# Approximate values from a learned model for known or invented materials (not calculations)

Calculations on two-layer WS2 (bulk space group 160) with ML-r2SCAN+rVV10 (remark: this method failed a lab check) yield a work of separation of 0.344 J/m².